Within ML-r2SCAN meta-GGA, the (10-14) face of rhombohedral KSc(CO3)2 in R-3c, no. 167 is found to have an ionization energy of 6.25 eV.